Machine-learning estimates, not calculations

{"formula": "Pm-3m ScPt(111) with a R-3m Bi(01-15) overlayer", "xc": "ML-predicted r²SCAN+rVV10", "work of separation [J/m2]": 1.74}
{"formula": "Pnma LaAsTe(001) with a P6/mmm YSi2(10-10) overlayer", "xc": "ML-predicted r²SCAN+rVV10", "remark": "this method failed a lab check: work of separation", "work of separation [J/m2]": 0.97}
{"formula": "F-43m BeS(110) with a Pmmn Cu3Al(100) overlayer", "xc": "ML-predicted r²SCAN+rVV10", "remark": "this method failed a lab check: work of separation", "work of separation [J/m2]": 0.73}
{"formula": "P6_3/mmc SrIn2P2(0001) with a Cmcm CaAg(010) overlayer", "xc": "ML-predicted r²SCAN+rVV10", "remark": "this method failed a lab check: work of separation", "work of separation [J/m2]": 1.69}
{"formula": "Pm-3m TmAu(111) on Fm-3m Al(111)", "xc": "ML-predicted r²SCAN+rVV10", "work of separation [J/m2]": 2.43}
{"formula": "Fm-3m LaH2(110) with a P6_3/mmc Ti(0001) overlayer", "xc": "ML-predicted r²SCAN+rVV10", "work of separation [J/m2]": 2.04}
{"formula": "R-3m YOF(0001) with a Cmcm ScGe(010) overlayer", "xc": "ML-predicted r²SCAN+rVV10", "remark": "this method failed a lab check: work of separation", "work of separation [J/m2]": 0.64}
{"formula": "Fd-3m Si(100) on I4/mmm K2MgH4(001)", "xc": "ML-predicted r²SCAN+rVV10", "work of separation [J/m2]": 1.18}
{"formula": "I-42d AgInS2(110) with a P6/mmm LaGa2(10-11) overlayer", "xc": "ML-predicted r²SCAN+rVV10", "remark": "this method failed a lab check: work of separation", "work of separation [J/m2]": 1.45}
{"formula": "Pm-3m ThRh3(110) with a Pa-3 PdAs2(100) overlayer", "xc": "ML-predicted r²SCAN+rVV10", "work of separation [J/m2]": 3.31}
{"formula": "Fd-3m YIr2(110) on P6422 TaSi2(10-10)", "xc": "ML-predicted r²SCAN+rVV10", "work of separation [J/m2]": 4.94}
{"formula": "R-3c Cr2O3(10-11) with a Fm-3m Cu(110) overlayer", "xc": "ML-predicted r²SCAN+rVV10", "remark": "this method failed a lab check: work of separation", "work of separation [J/m2]": 1.92}
{"formula": "Pnma Ni2Ge(001) with a Fm-3m La(100) overlayer", "xc": "ML-predicted r²SCAN+rVV10", "work of separation [J/m2]": 3.53}
{"formula": "F-43m GaAs(100) with a Fm-3m HgF2(100) overlayer", "xc": "ML-predicted r²SCAN+rVV10", "work of separation [J/m2]": 2.24}
{"formula": "Pm-3m LaPb3(111) with a Pm-3n Mo3Ge(111) overlayer", "xc": "ML-predicted r²SCAN+rVV10", "work of separation [J/m2]": 2.57}
{"formula": "Pnma CoB(001) on Pm-3m MgAu(110)", "xc": "ML-predicted r²SCAN+rVV10", "work of separation [J/m2]": 2.66}
{"formula": "Pm-3m LaCd(100) with a P4/mmm CoPt(001) overlayer", "xc": "ML-predicted r²SCAN+rVV10", "work of separation [J/m2]": 3.75}
{"formula": "P-3m1 Nd2O2S(0001) with an I4_1/a SrWO4(112) overlayer", "xc": "ML-predicted r²SCAN+rVV10", "work of separation [J/m2]": 1.05}
{"formula": "Fm-3m TiN(100) with a Pnnm CuSe2(001) overlayer", "xc": "ML-predicted r²SCAN+rVV10", "work of separation [J/m2]": 1.13}
{"formula": "I4/mmm Y2BiO2(103) with a Fd-3m TiW(111) [bcc (111)] overlayer", "xc": "ML-predicted r²SCAN+rVV10", "work of separation [J/m2]": 2.12}
{"formula": "Pm-3m Ti3InN(111) with a Cmcm VB(010) overlayer", "xc": "ML-predicted r²SCAN+rVV10", "work of separation [J/m2]": 4.37}
{"formula": "F-43m GaP(110) with a P-43m Cu3TaSe4(110) overlayer", "xc": "ML-predicted r²SCAN+rVV10", "work of separation [J/m2]": 0.87}
{"formula": "P63/mmc Hf(10-11) on P-3m1 Ta2C(0001)", "xc": "ML-predicted r²SCAN+rVV10", "work of separation [J/m2]": 4.51}
{"formula": "Fm-3m CoSi2(111) with a P-3m1 Ta2C(10-10) overlayer", "xc": "ML-predicted r²SCAN+rVV10", "work of separation [J/m2]": 4.75}